Machine-learning estimates, not calculations

Pb(111)/polar orthorhombic hafnia-type ZrO2(210) interface / ML-r²SCAN+rVV10 (remark: this method failed a lab check: a work of adhesion's change between two substrates) / separation work: 0.6 J m-2
PrMg2(110) [Fd-3m]/TiRu(110) [Pm-3m] / ML-r²SCAN+rVV10 / ideal work of separation (W_sep): 3 J m-2